- Zr2Sn2TeS8 in P-1, F at the S position, optimal growth conditions for forming the defect: ML-r2SCAN+rVV10 with HSE06 band edges (remark: further charges may be stable) formation energy with the Fermi level at midgap 0.67 eV
- Li5TaO5 in C2/m, Ag at the O position, optimal growth conditions for forming the defect: ML-r2SCAN with HSE06 band edges (remark: further charges may be stable) formation energy with the Fermi level at midgap 2.68 eV
- C7H11NO7 in P21, H on C's site, in the growth that favours it most: ML-r2SCAN+rVV10 with HSE06 band edges (remark: further charges may be stable) formation energy with the Fermi level at midgap 1.12 eV
- AgP15 in P-1, W on P's site: an ML model of the study of a defect (r2SCAN+rVV10, against HSE06's band edges) (remark: further charges may be stable) energy of formation of the defect with the Fermi energy at the gap centre, in the growth limit that favours it 4.73 eV
- Al4Fe9Bi3O24 in Cmcm, Bi interstitial, optimal growth conditions for forming the defect: ML-r2SCAN with HSE06 band edges (remark: further charges may be stable) formation energy with the Fermi level at midgap 3.38 eV
- Bi4(P2Se6)3 in P-1, Sb at the Se position, optimal growth conditions for forming the defect: ML-r2SCAN+rVV10 with HSE06 band edges (remark: further charges may be stable) formation energy with the Fermi level at midgap 1.31 eV
- ZnP4 in P41212, S on P's site, in the growth that favours it most: ML-r2SCAN with HSE06 band edges (remark: further charges may be stable) formation energy with the Fermi level at midgap 1.12 eV
- Tl2S3 in Cmc21, P on S's site: an ML model of the study of a defect (r2SCAN, against HSE06's band edges) (remark: further charges may be stable) energy of formation of the defect with the Fermi energy at the gap centre, in the growth limit that favours it 1.06 eV